formula & space group & case & theory & remark & E$_{vac}$ − E$_{VBM}$ [eV] \\
\hline
Al$_{3}$BN$_{4}$ & #8 & (0 1 0) slab, from the bulk band edges & ML-hybrid DFT (HSE06) & - & 6.1 \\
RbHf$_{2}$N$_{3}$ & #139 & (1 0 3) slab, from the bulk band edges & ML-hybrid DFT (HSE06) & - & 3.3 \\
Cs$_{2}$GeW$_{3}$O$_{12}$ & #5 & (1 1 $\bar{2}$) slab, from the bulk band edges & ML-hybrid DFT (HSE06) & - & 8.3 \\
Rb$_{3}$Er(AsO$_{4}$)$_{2}$ & #164 & (01$\bar{1}$1) slab, from the bulk band edges & ML-DFT (r2SCAN) & 4f levels left out & 5.5 \\
C$_{10}$H$_{8}$FNO$_{2}$S & #2 & (0 0 1) slab, from the bulk band edges & ML-DFT (r2SCAN) & - & 5.7 \\
PaTl$_{3}$PtSe$_{5}$ & #8 & (0 1 0) slab, from the bulk band edges & ML-hybrid DFT (HSE06) & - & 5.2 \\
AgAu3Si4P4 & P63mc & (10-12) surface, from the bulk band edges & ML-DFT (r2SCAN) & - & 5.3 \\
SmTiO$_{2}$N & #26 & (0 1 0) slab, from the bulk band edges & ML-r²SCAN+U & 4f levels left out & 5.7 \\
AuAlSe2 & C2 & (10-1) surface, from the bulk band edges & ML-hybrid DFT (HSE06) & - & 6.3 \\
NbZnCu$_{3}$PbS$_{7}$ & #31 & (0 1 0) slab, from the bulk band edges & ML-hybrid DFT (HSE06) & - & 5.8 \\
Lu$_{4}$Be$_{3}$O$_{9}$ & #14 & (1 0 0) slab, from the bulk band edges & ML-DFT (r2SCAN) & - & 5.7 \\
Ba$_{3}$InTe$_{4}$Cl & #140 & (1 1 0) slab, from the bulk band edges & ML-r²SCAN+rVV10 & - & 5.1 \\
Y2OSe2 & P4/nmm & (100) surface, from the bulk band edges & ML-r²SCAN+rVV10 & - & 4.9 \\
Hg2As3F & C2/c & (110) surface, from the bulk band edges & ML-DFT (r2SCAN) & - & 5.2 \\
Hg$_{2}$ZnHfS$_{5}$ & #36 & (1 0 0) slab, from the bulk band edges & ML-DFT (r2SCAN) & - & 5.9 \\
MgNi2F6 & P42/mnm & (101) surface, from the bulk band edges & ML-r²SCAN+U & - & 8.5 \\
AgLi2PSe4 & I-42m & (001) surface, from the bulk band edges & ML-DFT (r2SCAN) & - & 5.7 \\
Cs$_{2}$Pt (cesium platinide) & #224 & (1 1 1) slab, from the bulk band edges & ML-hybrid DFT (HSE06) & - & 2.8 \\
Si$_{3}$Ge$_{6}$B$_{2}$As$_{11}$ & #12 & (2 0 $\bar{1}$) slab, from the bulk band edges & ML-hybrid DFT (HSE06) & - & 5.2 \\
Rb2Ni(H2As2O7)2·2H2O & P-1 & (100) surface, from the bulk band edges & ML-hybrid DFT (HSE06) & - & 7.7 \\
Cu$_{8}$Ga$_{7}$NbO$_{16}$ & #1 & (1 0 0) slab, from the bulk band edges & ML-DFT (r2SCAN) & - & 5.0 \\
La$_{2}$CoMnO$_{6}$ (lanthanum cobalt manganite) & #148 & (2$\bar{1}$$\bar{1}$3) slab, from the bulk band edges & ML-hybrid DFT (HSE06) & - & 6.1 \\
LiInTeS & #9 & (1 1 $\bar{2}$) slab, from the bulk band edges & ML-hybrid DFT (HSE06) & - & 6.3 \\
MgHfO3 & Pnma & (101) surface, from the bulk band edges & ML-DFT (r2SCAN) & - & 6.6 \\